Values estimated by a neural network for possibly hypothetical materials (not first-principles results):

ML-r2SCAN shifted to the HSE06 gap predicts that gadolinium yttrium oxide (GdYO₃) [Pnma, #62] has a photon energy at which the direct absorption coefficient reaches 1 μm⁻¹ of 6.19 eV.

ML-r2SCAN shifted to the HSE06 gap predicts that ordered In₀.₂₅Ga₀.₇₅N [Cm, #8] has a double refraction at long wavelengths of 0.028.

ML-r2SCAN+U predicts that barium cobalt gallium oxide (Ba₂CoGa₆O₁₂) [R-3, #148] has a magnetization M of 0.132 Bohr magnetons per atom.

ML-r2SCAN gives Al3Mo4Pd8Pt3 [P4mm] an AU of 0.62.

ML-r2SCAN predicts that Ca₄BiAsO [I4mm, #107] has a max. shear d coefficient of 8.4 pC/N.

ML-r2SCAN and r2SCAN+rVV10 gives thallium tantalum chloride (TlTaCl₆) [C2/c, #15] an electronic polarisability of 24.5 Å³ per formula unit.

ML-r2SCAN predicts that barium gadolinium oxide (Ba₃Gd₂O₇) [I4/mmm, #139] has a lowest principal unscreened plasma frequency of 0.44 eV.

ML-r2SCAN predicts that the Ti-V-W-Cd compound Ti₂V₅W₂Cd₅ [P4/mmm, #123] has a N(EF) including spin-orbit coupling of 0.585 per eV per atom.